These calculated values have been blurred a little, so none is exact

| compound | space group | case | method | remark | result |
|---|---|---|---|---|---|
| fluorite CaF2 | - | Y in place of one Ca atom beside an Y atom occupying a Ca site | approximate HSE06 | the host may rearrange around Y_Ca–Y_Ca(-1); the host may rearrange around Y_Ca–Y_Ca(-2) | depth of the -1/-2 level below the CBM 0.35 eV |
| hexagonal La2O3 | - | Ge-on-La substitution and one N atom in place of a host O atom on neighbouring sites | approximate HSE06 | the host may rearrange around Ge_La–N_O(-2); some electrons of Ge_La–N_O(-4) may be the host's own | -2/-4 level relative to the VBM 4.62 eV |
| crystalline InGaZnO4, with Ga and Zn ordered in rows | - | Pt in interstitial configuration in the +2 charge state | approximate r2SCAN | - | hopping barrier for long-range diffusion (along [0 1 0]) 2.2 eV |
| β-Ga2O3 | C2/m | Ge_Ga-N_O complex | approximate HSE06 | - | ε(+1/0) above the valence band maximum 1.85 eV |
| sinoite (Si2N2O) | - | N vacancy beside a B_Si substitution | approximate HSE06 | B_Si–v_N can rearrange into a lower defect; v_N can rearrange into a lower defect | fixed-charge binding energy (q = -2) -1.08 eV |
| monoclinic HfO2 | P21/c | Nb_Hf-F_i pair | approximate HSE06 | Nb_Hf–F_i can rearrange into a lower defect | +1/0 charge-state transition energy above the VBM 1.17 eV |
| rock-salt MgO | - | Al on Mg's site next to N on O's site | approximate HSE06 | Al_Mg–N_O(+4) may not be converged | binding energy (positive if they attract) (Al_Mg(+1) + N_O(+3) → Al_Mg–N_O(+4)) -0.72 eV |
| wurtzite GaN | - | complex of P substituting for N and one Fe atom in place of a host Ga atom at nearest-neighbour separation | approximate HSE06 | - | binding energy (positive if they attract) (Fe_Ga(-1) + P_N(0) → Fe_Ga–P_N(-1)) -0.07 eV |
| zinc-blende SiGe | - | As in place of one Si atom paired with substitutional As on the Si sublattice, an ordered alloy | approximate HSE06 | As_Si–As_Si(+2) can rearrange into a lower defect; As_Si–As_Si can rearrange into a lower defect | fixed-charge binding energy (q = +2) -0.67 eV |
| monoclinic ZrO2 | - | one Ca atom in place of a host Zr atom with a vacant O site as its nearest neighbour | approximate HSE06 | the host may rearrange around Ca_Zr–v_O(+2); a lower state of Ca_Zr–v_O(+2) may be missing; the host may rearrange around Ca_Zr(0) | binding energy (positive if they attract) (Ca_Zr(0) + v_O(+2) → Ca_Zr–v_O(+2)) 0.72 eV |
| InGaAs2 | P-4m2 | Zn_i^+2, ordered zinc-blende | approximate r2SCAN | - | migration barrier (within the (0 0 1) plane) 0.76 eV |
| zinc-blende GaAs | - | interstitial H atom adjacent to N substituting for As | approximate HSE06 | - | binding energy (positive if they attract) (between neutral defects) 2.26 eV |